About these data: all values are estimated by a machine-learned model of the named method and are neither calculated nor measured. Some random noise has been added.

The entry for a single Na interstitial at the interface between ScSb and Si(001) (remark: an idealized interface) records the ML-predicted r2SCAN meta-GGA best-site segregation energy as -1.9 eV.
Applied to a substitutional B atom at the interface of PtGe (MnP type) on Si(111) (remark: an idealized interface), ML-predicted r2SCAN meta-GGA gives the best-site segregation energy as -0.12 eV.
ML-predicted r2SCAN meta-GGA | the Ta(110)/Ti2N(111) boundary decorated with a sheet density of 9.3e14 O atoms per cm² (remark: not checked against measurements) | relaxed interfacial work of separation | about 1.89 J/m2
The ML-predicted HSE06 hybrid DFT functional places the overall binding energy for the BAs2V cluster in silicon (remark: all defects neutral) at 4.60 eV.
For the pair binding energy (neutral defects, positive means attraction) for a vacancy of Cu next to H on O's site in Cu2O (Pn-3m), the ML-predicted HSE06 hybrid DFT value is about 0.7 eV.
System: H on Ge's site next to Mg on Ge's site in zinc-blende SiGe (F-43m, an ordered alloy); functional: ML-predicted HSE06 hybrid DFT; binding energy (positive if they attract) (between neutral defects): 2.1 eV.
